Rough figures, taken from calculations and perturbed at random

Al substituting for Si and In on the Si sublattice side by side in diamond cubic Si (space group Fd-3m) was studied in approximate HSE06, where its -1/-2 charge-state transition energy above the VBM equals 0.86 eV.